Estimated by a model fitted to DFT

* tetragonal tin monoxide, W_{i} diffusion, singly positive: ML-HSE06 hybrid DFT migration barrier 1.06 eV
* rock-salt titanium carbide, migration of the Ni_{C}–v_{C} pair: ML-r2SCAN meta-GGA migration barrier 4.15 eV
* zinc-blende gallium arsenide, migration of the Cl_{As}–v_{As} pair, triply positive: estimated HSE06 hybrid DFT migration barrier 2.34 eV
* InP (space group F-43m), Pt migration by the interstitial mechanism, zinc-blende, charge +1: estimated r2SCAN meta-GGA migration barrier 0.6 eV
* tetragonal STO, migration of the F_{O}–v_{O} pair, triply positive: ML-predicted r2SCAN meta-GGA migration barrier 0.71 eV
* zinc-blende ZnTe, Ta_{i} diffusion, singly positive: surrogate HSE06 hybrid DFT migration barrier 1.37 eV
* Y2O3 (space group Ia-3), Zn migration by the vacancy mechanism, bixbyite, on Y's site, paired with a vacancy of Y, charge -3: ML-predicted r2SCAN meta-GGA migration barrier 2.45 eV
* zinc-blende ZnSe, migration of the P_{Se}–v_{Se} pair, net charge 0: estimated r2SCAN meta-GGA migration barrier 1.93 eV